Surrogate-model predictions for possibly hypothetical materials

crystal; theory; remark; W_sep [J/m^2]
bilayer of InSiSe; ML-r2SCAN+rVV10; this method failed a lab check; 0.25
bilayer of Ta2CS2; ML-r2SCAN+rVV10; this method failed a lab check; 0.38
bilayer of Hf3Te2; ML-r2SCAN+rVV10; this method failed a lab check; 0.46
bilayer of CoTe2; ML-r2SCAN+rVV10; this method failed a lab check; 0.79